A fitted model's guesses (not calculations)

TlInPdS4 (space group Cmcm) by ML-HSE06 hybrid DFT -> predicted smallest valence-to-conduction band separation at the same k-point 1.3 eV